Calculated results with some random noise added

Within approximate hybrid DFT (HSE06), a Nb-on-Sn substitution next to a vacant O site (NbSn–VO) in rutile stannic oxide is found to have a charge-state transition level (3+/+) referenced to the VBM of 1.84 eV.
Within approximate hybrid DFT (HSE06), a Nb-on-Ti substitution next to a vacant Ti site (NbTi–VTi) in rutile (titania) (remark: sensitive to the host's soft mode; the host may rearrange around Nb_Ti–v_Ti(+1)) is found to have a charge-state transition level (+/3−) referenced to the VBM of 0.85 eV.
Within approximate hybrid DFT (HSE06), F on O's site next to a vacancy of O in Si2N2O (Cmc21) is found to have a charge-state transition level (3+/+) referenced to the VBM of 0.87 eV.
Within approximate hybrid DFT (HSE06), a vacancy of Te next to a vacancy of Te in zinc-blende CdTe (F-43m) is found to have a charge-state transition level (4+/2+) referenced to the VBM of 0.48 eV.